Surrogate-model predictions

[ML-estimated r2SCAN] InGaZnO4 (P2/m), Ar migration by the interstitial mechanism, ordered crystalline, charge 0: migration barrier = 1.09 eV
[ML-r2SCAN] ZnTe (F4̄3m), migration of the Mo interstitial, zinc-blende, charge state +3: migration barrier = 1.47 eV
[ML-estimated r2SCAN] ZnO (P63mc), Cr migration by the interstitial mechanism, wurtzite, charge +1: migration barrier = 0.65 eV
[estimated r2SCAN] HfO₂ (P2₁/c), migration of the Sr interstitial, monoclinic, charge state +2: migration barrier = 2.39 eV
[surrogate r2SCAN] YF3 (Pnma), Re migration by the interstitial mechanism, orthorhombic, charge +3: migration barrier = 2.03 eV
[estimated r2SCAN] MoS2 (P63/mmc), P migration by the interstitial mechanism, bulk 2H, charge +1: migration barrier = 0.89 eV
[ML-r2SCAN] MgO (Fm-3m), Ni migration by the interstitial mechanism, rock-salt, charge +1: migration barrier = 0.26 eV
[ML-predicted HSE06] In₂O₃ (Ia3̄), migration of the Ge interstitial, bixbyite, charge state +2: migration barrier = 1.26 eV
[ML-predicted r2SCAN] TaC (Fm3̄m), Ta-vacancy-assisted migration of Ta-site Sn, rock-salt: migration barrier = 4.7 eV
[ML-estimated r2SCAN] ZnSe (F4̄3m), migration of the Mn interstitial, zinc-blende, charge state +1: migration barrier = 0.46 eV